| crystal | space group | theory | birefringence at a wavelength of 589 nm |
|---|---|---|---|
| triclinic Cl6 K2 Mg1 Mn1 | P1̄, No. 2 | ML-r²SCAN+U+rVV10 shifted to the HSE06 gap | 0.0070 |
| tetragonal Ba1 In2 Po4 | I422, No. 97 | ML-r²SCAN+rVV10 shifted to the HSE06 gap | 0.81 |
| rhombohedral B3 Cs1 F14 Mg1 Pd1 | R3m, No. 160 | ML-r²SCAN shifted to the HSE06 gap | 0.0115 |
| Li3Ni4SbAs2O13 | P3 | ML-r²SCAN shifted to the HSE06 gap | 0.0212 |